C10H8ClCuCo2S [P-1] by ML-r2SCAN+rVV10 => mh* 12.8 mₑ
KCuUTe3 [Cmcm] by ML-r2SCAN+rVV10 => mh* 2.61 mₑ
Ba4AgAuSb2 [C2/m] by ML-r2SCAN+rVV10 => mh* 0.75 mₑ
C12H9IN2Se [P-1] by ML-r2SCAN+rVV10 => mh* 5.7 mₑ
MoCd3Ca4O12 [P4/mmm] by ML-r2SCAN+U => mh* 1.66 mₑ
Pt2TlS3 [R3] by ML-r2SCAN+rVV10 => mh* 1.31 mₑ
Cs4Fe2Te5MoS [P-4m2] by ML-r2SCAN+rVV10 => mh* 2.24 mₑ
NaYb2F7 [Cmm2] by ML-r²SCAN => mh* 21.2 mₑ
PbTcIO4F8 [Pmmm] by ML-r2SCAN+rVV10 => mh* 6.0 mₑ
C14H15NO [Pc] by ML-r2SCAN+rVV10 => mh* 8.2 mₑ
Co3Cr4Ca9Te6P6O27 [P-1] by ML-r2SCAN+rVV10 => mh* 7.1 mₑ
MoSc2O6 [P212121] by ML-r²SCAN => mh* 7.8 mₑ
Cs3SbO4 [Imm2] by ML-r2SCAN+U => mh* 7.2 mₑ
CuBaRb8F14 [F222] by ML-r2SCAN+U => mh* 15.0 mₑ
Ti3PbO7 [P21/m] by ML-r²SCAN => mh* 2.26 mₑ
CeCaRbBr6 [P-31c] by ML-r2SCAN+U+rVV10 => mh* 40 mₑ